Surrogate-model predictions

Q: What does estimated r2SCAN+rVV10 give for a cubic LaZn(110)/bcc Cr(110) stack?
A: The work of separation is 2.74 J/m².

Task: estimate the estimated r2SCAN+rVV10 result for a cubic Fe3O4(110)/tetragonal Ti2N(111) stack.
Answer: work of separation 3.45 J/m²

Q: What does estimated r2SCAN+rVV10 give for an orthorhombic Ni2Ge(100)/TaN(10-11) (P-62m) stack?
A: The work of separation is 2.7 J/m².

Q: What does estimated r2SCAN+rVV10 give for a cubic TaN(100)/perovskite YScO3(001) stack (remark: this method failed a lab check: work of separation)?
A: The work of separation is 2.47 J/m².

Q: What does estimated r2SCAN+rVV10 give for a δ-Ni2Si(001)/fcc Rh(100) stack?
A: The work of separation is 4.72 J/m².

Q: What does estimated r2SCAN+rVV10 give for a cubic TiC(100)/β-Mo2N(101) stack?
A: The work of separation is 3.76 J/m².

Task: estimate the estimated r2SCAN+rVV10 result for a tetragonal VNi3(001)/tetragonal SnO2(101) stack (remark: this method failed a lab check: work of separation).
Answer: work of separation 3.65 J/m²

Task: estimate the estimated r2SCAN+rVV10 result for a cubic YP(100)/orthorhombic Pd3Te2(021) stack.
Answer: work of separation 1.38 J/m²